Estimates, from a fitted model

# ML-estimated refractive index; ML-estimated bulk modulus [GPa]
Cr3Mg3H14N2O16 1.7 52
Ga2CBr10 1.8 8.5
FeLi3C6O6 1.7 43.0
MnI4NF3 2.1 13.6
Li2Mn2S3O12 1.6 51
AlEuS3 2.5 63
Al2Ni0.94Cu0.06O4 1.8 209
Mn2Na2S3O12 1.6 49.6
potassium triborate (KB3O5) 1.5 35.6
Cu0.96Cd0.04WO4 2.3 135
AlP3S9 2.1 13.2
Na1.3In0.96Sn0.7O4 1.9 105
Sn2AuI7 2.5 13.3
ZnTb2Te2S2O14 1.8 55
Li2Co0.1Cd0.9SiO4 1.7 95
Ge3Er4O12 (I-43d, #220) 1.9 135
K2NaEuCl6 1.6 21.0
Fe3TiAs3O14 2.0 93
Ag3MgC2IO6 1.9 46.5
Si0.6C0.4 2.8 191
CsIO2 1.8 20.5
Ni2Na3SbO6 1.9 115
CrCs3ClS4 1.9 15.6
arsenic trifluoride (AsF3) 1.5 9.1
MoZnO3F2 (P21/m, #11) 1.8 57
Fe1.02Te0.91Se0.09 3.7 34.9
Rb2SiNi2Se3O14 1.7 42.6
MgLu2O4 (I4/mmm, #139) 1.9 146
Zn0.986Sb0.259Te0.6795S0.0755 3.0 54
Pb0.516Mn0.3184Fe0.0796Ba0.085F2 1.7 55
ScKSi3O8 1.6 76
Ge2N2S 2.2 71